Within ML-r2SCAN shifted to the HSE06 gap, LaO6SnV in #143 is found to have an ordinary refractive index at 589 nm of 2.31.
Within ML-r2SCAN shifted to the HSE06 gap, PaTl2AgF8 in P3m1 is found to have an ordinary refractive index at 589 nm of 1.76.
Ge2O7Sm2 in #92 was studied in ML-r2SCAN shifted to the HSE06 gap, where its ordinary refractive index at 589 nm equals 1.86.
F6Fr2Se in #164 was studied in ML-r2SCAN shifted to the HSE06 gap, where its ordinary refractive index at 589 nm equals 1.69.
KPaS6Y2 in #146 was studied in ML-r2SCAN+rVV10 shifted to the HSE06 gap, where its ordinary refractive index at 589 nm equals 2.41.
Within ML-r2SCAN shifted to the HSE06 gap, SrBPO5 in P3121 is found to have an ordinary refractive index at 589 nm of 1.65.
Within ML-r2SCAN shifted to the HSE06 gap, Na8PbO6 in R-3 is found to have an ordinary refractive index at 589 nm of 1.90.
Within ML-r2SCAN+rVV10 shifted to the HSE06 gap, Br5CuS4Se4 in #111 is found to have an ordinary refractive index at 589 nm of 3.04.
Within ML-r2SCAN+U shifted to the HSE06 gap, Au8Mn3Mo4O6S18Sn in #148 is found to have an ordinary refractive index at 589 nm of 3.28.
Within ML-r2SCAN+rVV10 shifted to the HSE06 gap, Se2TlY in #166 is found to have an ordinary refractive index at 589 nm of 2.93.
Within ML-r2SCAN+rVV10 shifted to the HSE06 gap, Al2S5Se3Tc3 in #187 is found to have an ordinary refractive index at 589 nm of 4.12.
Within ML-r2SCAN+rVV10 shifted to the HSE06 gap, Cl3InO in #136 is found to have an ordinary refractive index at 589 nm of 1.79.
CdO10Si4Sn in #130 was studied in ML-r2SCAN+U shifted to the HSE06 gap, where its ordinary refractive index at 589 nm equals 1.77.
KLaS2 in R-3m was studied in ML-r2SCAN shifted to the HSE06 gap + SOC, where its ordinary refractive index at 589 nm equals 2.28.
Within ML-r2SCAN shifted to the HSE06 gap, Al3F24Sb2Tl3 in #148 is found to have an ordinary refractive index at 589 nm of 1.53.
CsAc2US6 in P-3 was studied in ML-r2SCAN+rVV10 shifted to the HSE06 gap, where its ordinary refractive index at 589 nm equals 2.36.
Within ML-r2SCAN shifted to the HSE06 gap, Pb2S3Sn in #164 is found to have an ordinary refractive index at 589 nm of 4.96.
Within ML-r2SCAN shifted to the HSE06 gap, K3LaO9U2 in #164 is found to have an ordinary refractive index at 589 nm of 2.02.
Within ML-r2SCAN+rVV10 shifted to the HSE06 gap, C8H18F6O6Au2S2 in #166 is found to have an ordinary refractive index at 589 nm of 1.66.
Within ML-r2SCAN shifted to the HSE06 gap + SOC, CsF12Sc3Tl2 in #166 is found to have an ordinary refractive index at 589 nm of 1.59.
CuGaBr4 in I-4 was studied in ML-r2SCAN+rVV10 shifted to the HSE06 gap, where its ordinary refractive index at 589 nm equals 2.01.
Ac3As2N8Pa in #164 was studied in ML-r2SCAN shifted to the HSE06 gap, where its ordinary refractive index at 589 nm equals 2.57.
Within ML-r2SCAN+rVV10 shifted to the HSE06 gap, F2Tl in #139 is found to have an ordinary refractive index at 589 nm of 1.81.
Within ML-r2SCAN shifted to the HSE06 gap, F6K2Pb in #164 is found to have an ordinary refractive index at 589 nm of 1.53.